Machine-learning estimates for possibly hypothetical materials (not calculations):

- CaNb2O6 [Pbam], (120) surface: ML-r2SCAN+rVV10 surface energy 1.1 J/m^2
- CaCuGe(110) surface [C2/m]: ML-DFT-r2SCAN surface energy 1.0 J/m^2
- LiPdGe2(210) surface [Fm-3m]: ML-DFT-r2SCAN surface energy 0.5 J/m^2
- Na2GdSiO3N(010) surface [Cm]: ML-DFT-r2SCAN surface energy 1.2 J/m^2
- H20Ba10GeSi8O36(O2)2(100) surface [P1]: ML-DFT-r2SCAN surface energy 0.5 J/m^2
- SrNd2Os3Fe9(31-1) surface [Cm]: ML-DFT-r2SCAN surface energy 1.7 J/m^2
- LiZr2Ge2 [P4/mbm], (201) surface: ML-DFT-r2SCAN surface energy 1.4 J/m^2
- HgSb2(100) surface [Pna21]: ML-DFT-r2SCAN surface energy 0.2 J/m^2